Machine-learning estimates, not calculations

Compound, Symmetry, System, Theory, Remark, Result
monoclinic HfO2, -, P replacing a Hf atom paired with a Mn atom at an interstitial site, ML-estimated HSE06, -, binding energy associated with P_Hf(-1) + Mn_i(-1) → P_Hf–Mn_i(-2) 1.54 eV
SiC, F-43m, "mobile interstitial Bi, q = +3, 3C", ML-r2SCAN, -, hopping barrier for long-range diffusion 3.51 eV
corundum (Al2O3), -, Mg_Al-Fe_i pair, ML-estimated HSE06, shallow levels aren't counted, transition level above valence band (0/-1) 5.49 eV
wurtzite GaN, -, Te_N-Y_Ga complex, surrogate HSE06, -, complex binding energy with E_F at the valence band's top 0.17 eV